Machine-learning estimates, not calculations

{"formula": "CoSi₂(111) [Fm3̄m] on top of Na₃P(101̄0) [P6₃/mmc]", "xc": "ML-r2SCAN+rVV10", "remark": "this method failed a lab check: work of separation", "interfacial work of separation [J m-2]": 1.13}
{"formula": "Pm-3m YZn(110) on P63/mmc InSe(0001)", "xc": "ML-r2SCAN+rVV10", "remark": "this method failed a lab check: work of separation", "interfacial work of separation [J m-2]": 1.46}
{"formula": "Ta₂O₅(100) [C2/c] on top of Cs₂O(0001) [R3̄m]", "xc": "ML-r2SCAN+rVV10", "interfacial work of separation [J m-2]": 0.53}
{"formula": "AgYTe₂(101) [P4̄2₁m] on top of LaOF(101) [P4/nmm]", "xc": "ML-r2SCAN+rVV10", "interfacial work of separation [J m-2]": 0.78}
{"formula": "ZrGe(001) [Pnma] on top of ZrTe₅(010) [Cmcm]", "xc": "ML-r2SCAN+rVV10", "interfacial work of separation [J m-2]": 1.04}
{"formula": "Y(0001) on top of FeB-structured TiB(210)", "xc": "ML-r2SCAN+rVV10", "remark": "this method has passed no lab check, and failed one on pairs that react", "interfacial work of separation [J m-2]": 3.1}
{"formula": "Ta₅B₆(010) [Cmmm] on top of Hf₃Si₂(100) [P4/mbm]", "xc": "ML-r2SCAN+rVV10", "interfacial work of separation [J m-2]": 4.43}
{"formula": "TiSe₂(0001) [P3̄m1] on top of Sb₂Te(0001) [P3̄m1]", "xc": "ML-r2SCAN+rVV10", "interfacial work of separation [J m-2]": 0.33}
{"formula": "Fm-3m Ir(100) on Pmmn Cu3Al(021)", "xc": "ML-r2SCAN+rVV10", "interfacial work of separation [J m-2]": 4.88}
{"formula": "Ta(110) on top of Li-terminated γ-LiAlO2-structured LiAlO₂(101)", "xc": "ML-r2SCAN+rVV10", "remark": "this method failed a lab check: a work of adhesion's change between two substrates", "interfacial work of separation [J m-2]": 1.16}
{"formula": "Ti₈C₅(011̄2) [R3̄m] on top of LuS(100) [Fm3̄m]", "xc": "ML-r2SCAN+rVV10", "interfacial work of separation [J m-2]": 1.55}
{"formula": "Fm-3m Ir(110) on I4/mmm Y2BiO2(103)", "xc": "ML-r2SCAN+rVV10", "interfacial work of separation [J m-2]": 2.67}
{"formula": "Cs₂Se₃(010) [Cmc2₁] on top of SrCN₂(011̄2) [R3̄m]", "xc": "ML-r2SCAN+rVV10", "interfacial work of separation [J m-2]": 0.26}
{"formula": "TiAl(001) [P4/mmm] on top of Li(100) [Im3̄m]", "xc": "ML-r2SCAN+rVV10", "interfacial work of separation [J m-2]": 2.25}
{"formula": "Nb₂Se₃(101̄) [P2₁/m] on top of MgAu(110) [Pm3̄m]", "xc": "ML-r2SCAN+rVV10", "interfacial work of separation [J m-2]": 0.88}
{"formula": "Nb₂B₃(010) [Cmcm] on top of C(0001) [P6₃/mmc]", "xc": "ML-r2SCAN+rVV10", "interfacial work of separation [J m-2]": 1.29}
{"formula": "ThIr₅(101̄0) [P6/mmm] on top of Ti(0001) [P6₃/mmc]", "xc": "ML-r2SCAN+rVV10", "interfacial work of separation [J m-2]": 6.09}
{"formula": "TiNiSn(110) [F4̄3m] on top of CuScS₂(112̄0) [P3m1]", "xc": "ML-r2SCAN+rVV10", "interfacial work of separation [J m-2]": 1.69}
{"formula": "Fd-3m YNi2(100) on R-3c LaAlO3(01-12)", "xc": "ML-r2SCAN+rVV10", "remark": "this method failed a lab check: work of separation", "interfacial work of separation [J m-2]": 1.93}
{"formula": "Fd-3m ScNi2(110) on F-43m LiAlGe(110)", "xc": "ML-r2SCAN+rVV10", "remark": "this method failed a lab check: work of separation", "interfacial work of separation [J m-2]": 3}
{"formula": "C2/m CoGe(001) on P21/c Co2Al9(001)", "xc": "ML-r2SCAN+rVV10", "interfacial work of separation [J m-2]": 3.67}
{"formula": "Ta₂Se₃(101̄) [P2₁/m] on top of ZrTe₂(0001) [P3̄m1]", "xc": "ML-r2SCAN+rVV10", "interfacial work of separation [J m-2]": 0.32}
{"formula": "Fm-3m TaN(100) on Pm-3m CoAl(100)", "xc": "ML-r2SCAN+rVV10", "interfacial work of separation [J m-2]": 4.19}
{"formula": "PbZrO₃(001) [Pbam] on top of SrHBr(001) [P4/nmm]", "xc": "ML-r2SCAN+rVV10", "interfacial work of separation [J m-2]": 0.55}